| Crystal | Space group | Method | E_form [eV per atom] |
|---|---|---|---|
| Sn₂MoTh | Pnma, orthorhombic | ML-r²SCAN+rVV10 | -0.3 |
| lithium scandium oxide (LiScO₂) | C2/m, monoclinic | ML-r2SCAN | -3.2 |
| Ca3PdPt2O9 | C2/c | ML-r2SCAN | -1.7 |
| Ni₂Tb₂Se | R3̄m, rhombohedral | ML-r2SCAN | -1.0 |
| LiRbCsPO₄ | C2/m, monoclinic | ML-r2SCAN | -2.4 |
| Sr2Fe3Al4Sn | P-4m2 | ML-r2SCAN | -0.1 |
| NdLa₃As₃SeO₃ | P6̄m2, hexagonal | ML-r2SCAN | -2.6 |
| CuAuPSe₄ | I4̄, tetragonal | ML-r²SCAN+rVV10 | 0.0 |
| AcTlSiS₄ | P2₁/m, monoclinic | ML-r²SCAN+rVV10 | -1.4 |
| Mo₄Cu₅Ga₆Ti₄Ta₆ | R3̄m, rhombohedral | ML-r2SCAN | -0.3 |
| ZnNpCs₂F₆ | Fm3̄m, cubic | ML-r²SCAN+U | -3.2 |
| Sr3Zn3Ru4O14 | P1 | ML-r2SCAN | -1.8 |
| GdBi2O4Br | P4/mmm | ML-r²SCAN+D4 | -2.2 |
| Zn₂CoHf₆ | P6̄2m, hexagonal | ML-r2SCAN | -0.2 |
| Bi₃Co₈Eu | P3m1, trigonal | ML-r2SCAN | 0.1 |
| Ta₂InS₄ | Pmm2, orthorhombic | ML-r2SCAN | -1.1 |